Neural-network predictions for materials that may not exist

HfCo2S4 [P21/c]
functional: ML-r2SCAN meta-GGA
bulk elastic modulus: 59 GPa

K2SnCl6(100) on top of BaTiSi3O9(0001)
functional: ML-r2SCAN+rVV10
remark: this method failed a lab check
ideal work of separation: 0.55 J/m2

Pb4Zr3TiO12 [I4mm], interstitial H (H_i)
functional: an ML model of the study of a defect (r2SCAN, against HSE06's band edges)
remark: further charges may be stable
ΔHf of the defect at EF = E_VBM + Eg/2 in its most favorable growth limit: 0.42 eV

DyPdZn [P-62m]
functional: ML-r2SCAN meta-GGA
heat of formation: -0.78 eV atom⁻¹

amorphous Se19S81
functional: ML-r2SCAN+rVV10
remark: a learned potential made the glass
E-modulus: 10.6 GPa

CuPd(110) on Hf-ended SrHfO3(101) (orthorhombic perovskite structure)
functional: ML-r2SCAN+rVV10 with HSE06 band edges
n-type Schottky barrier height: 3.05 eV

Bi(0001)–ML HfSe2 interface
functional: ML-r2SCAN+rVV10 with HSE06 band edges
remark: this method failed a lab check
n-type Schottky barrier height: 0.19 eV

Cu3VSe4(110) on top of InAs(110)
functional: ML-r2SCAN+rVV10
remark: this method failed a lab check
ideal work of separation: 0.72 J/m2

I4/m Zr5Te4(110) on P42/mbc TeO2(100)
functional: ML-r2SCAN+rVV10 with HSE06 band edges
remark: this method failed a lab check
n-type Schottky barrier height: 1.44 eV

In0.5Al0.5P/GaAs0.875P0.125 on GaAs(001)
functional: ML-HSE06+SOC
remark: this method failed a lab check
valence-band offset (In0.5Al0.5P minus GaAs0.875P0.125): -0.73 eV

InPS3 [Pnma]
functional: ML-HSE06+D3
heat of formation: -0.37 eV atom⁻¹

interface between Rh(001) and LiGaO2(100)
functional: ML-r2SCAN+rVV10 with HSE06 band edges
n-type Schottky barrier height: 1.98 eV

Mn6Y2O9 [P-31m]
functional: ML-HSE06 hybrid DFT
heat of formation: -2.40 eV atom⁻¹

Sb–AlSb(110) interface
functional: ML-r2SCAN meta-GGA
interface energy: 0.58 J/m2

Ca5Al4Ga4Ni2Ag2 [C2], (100) surface
functional: ML-r2SCAN meta-GGA
E_surf: 1.00 J/m2

TaB(010) on top of LiCl(100)
functional: ML-r2SCAN+rVV10
remark: this method failed a lab check
ideal work of separation: 0.78 J/m2

CdP2(100)/LaBr3(10-10) interface
functional: ML-r2SCAN+rVV10 with HSE06 band edges
valence-band offset (CdP2 minus LaBr3): 2.48 eV

ML WS2 covered by a-LaTaO4
functional: ML-r2SCAN with hybrid band edges
remark: a learned potential made the glass; this method failed a lab check
conduction-band offset (LaTaO4 minus WS2): 2.28 eV

SrCoF4 [I41/a]
functional: ML-r2SCAN+U
remark: without LO-TO splitting
ω_max(Γ): 458 cm-1

amorphous Sb20Te20Se36S24
functional: ML-r2SCAN+D3
remark: a learned potential made the glass
per-atom formation energy: -0.04 eV atom⁻¹

monolayer BiOBr on As(01-12)
functional: ML-r2SCAN+rVV10
unrelaxed interfacial cleavage energy: 0.27 J/m2

Zr2NS [P63/mmc]
functional: ML-r2SCAN meta-GGA
bulk elastic modulus: 184 GPa

Li4SrP2 [R-3m], vanadium atom occupying a Sr lattice site
functional: ML-r2SCAN with HSE06 band edges
remark: further charges may be stable
ε(+/0) − Ev: 0.61 eV

Ga2SiO5 [P21/m]
functional: ML-GW (G₀W₀@r2SCAN)
estimated bandgap energy: 6.39 eV

TaPOF6 [R3]
functional: ML-HSE06 hybrid DFT
estimated bandgap energy: 5.71 eV

antifluorite K2S
functional: ML-r2SCAN meta-GGA
ε(0): 5.52

Au(110)/AlN(11-20) Schottky contact
functional: ML-r2SCAN+rVV10 with HSE06 band edges
remark: this method failed a lab check
n-type Schottky barrier height: 3.17 eV

InPSb (12.5% Sb)/In0.5Al0.125Ga0.375P heterostructure, coherently strained to (001)-oriented InP
functional: ML-HSE06+SOC
remark: this method failed a lab check
valence-band offset (InP0.875Sb0.125 minus In0.5Al0.125Ga0.375P): 0.24 eV

ErGa2–AlGaN2(000-1) interface
functional: ML-r2SCAN with HSE06 band edges
remark: this method failed a lab check; 4f levels left out
n-type Schottky barrier height: 1.81 eV

GaAs0.0625P0.3125Sb0.625/AlAs0.1875P0.8125 on AlP(110)
functional: ML-HSE06+SOC
remark: this method failed a lab check
valence-band offset (GaAs0.0625P0.3125Sb0.625 minus AlAs0.1875P0.8125): 1.88 eV

GdRuGa3 [Pm-3m], (211) surface
functional: ML-r2SCAN meta-GGA
vacuum work function: 3.86 eV

HgInTeI(01-12) surface [P3m1]
functional: ML-r2SCAN+rVV10
E_surf: 0.28 J/m2